Estimates, from a fitted model

For each compound: ML-estimated bandgap [eV]; ML-estimated shear modulus [GPa]; ML-estimated thermal conductivity [W/(m K)]
Cu3 Gd1 O3 | 2.3 30.0 1.47
Sm₁.₃Ho₀.₇O₃ | 4.9 64 3.39
Y₂Cr₀.₉Ga₀.₁SbO₇ | 2.9 91 2.85
Ge2 Te3 | 1.0 10.9 3.29
Cu2 Ge1 Pb1 S4 | 1.8 24.8 0.87
LiInCl4O12 | 6.2 11.2 1.39
Er4 Ge2 O7 Se3 | 2.6 51 2.27
Bi0.02P0.98 | 0.46 22.0 10.3
Ca3 S7 Sb2 | 2.0 18.1 1.36
Cl1 Sb1 Se1 [Pnma] | 2.0 11.7 1.11
NaH3(SO3)2 [P21/c] | 6.6 12.7 1.47
DyCuSeO | 2.5 39.3 2.00
K₀.₂Na₁.₈ZnGe₂S₆ | 3.0 13.7 1.23
Cu₀.₆Cd₀.₄O | 1.4 37.2 4.40
As2 S6 Tl2 Zr1 | 1.6 17.1 0.65
Ca2 N4 Sn1 Zn2 | 2.0 76 3.74
H6 K2 O6 Pt1 | 2.9 18.4 1.46
Ag3 Eu3 Pr3 S13 Si2 | 2.1 28.2 0.88
O16 S2 Ti5 | 3.3 46.0 3.29
Al1 Ba1 K1 Se3 | 3.4 13.1 0.96
Cs₂ZnSn₂.₂₈Ge₀.₇₂S₈ | 2.9 11.7 0.75
LaTiO₂.₂₈N₀.₆₆ | 2.3 98 3.68
Cs₁.₈K₀.₂SnP₂Se₆ | 2.1 7.8 0.495
Cr1 Mo1 O9 Pd4 | 1.3 34.7 4.12